ML-DFT (r2SCAN) gives the (001) surface of AlGa3O16Sm4Sr4 [P-1] (remark: 4f levels left out) an IP of 5.14 eV.

ML-r2SCAN+rVV10 gives the Bi2Te3 monolayer/Ru(10-11) interface an unrelaxed work of separation W_sep of 2.98 J/m².

ML-DFT (r2SCAN) predicts that the (11-22) surface of MnO3Sr [P63/mmc] has an IP of 5.23 eV.

ML-r2SCAN+U predicts that CrCsF6Zn [Imma] has a G of 31.4 GPa.